Estimates for ideal, clean interfaces

Pm3̄m ErMg(110)/R3̄m Sb₂Te₃(0001) / ML-predicted r2SCAN+rVV10 (remark: this method failed a lab check: work of separation) / work of separation (WoS) 1.9 J m⁻²
Pnma ZrGe(110) on Fm-3m Pt(110) / ML-predicted r2SCAN+rVV10 / work of separation (WoS) 4.84 J m⁻²
Pnnm RuSb2(010) on I4/mmm Bi2O2Se(101) / ML-predicted r2SCAN+rVV10 / work of separation (WoS) 0.37 J m⁻²
P63/mmc La(0001) on P21/c La2SiO5(10-1) / ML-predicted r2SCAN+rVV10 (remark: this method failed a lab check: work of separation) / work of separation (WoS) 1.14 J m⁻²
I4/m Nb₄N₅(001)/Pm3̄m HfRu(100) / ML-predicted r2SCAN+rVV10 / work of separation (WoS) 3.96 J m⁻²
P6₃/mmc Mg(101̄0)/Fd3̄m TiW(111) [bcc (111)] / ML-predicted r2SCAN+rVV10 / work of separation (WoS) 2.67 J m⁻²
I4/mcm Hf₂Ge(211)/I4₁/amd HfSiO₄(101) / ML-predicted r2SCAN+rVV10 (remark: this method failed a lab check: work of separation) / work of separation (WoS) 1.74 J m⁻²
Pnma NiSi(001)/P4/mmm FePt(001) / ML-predicted r2SCAN+rVV10 / work of separation (WoS) 4.71 J m⁻²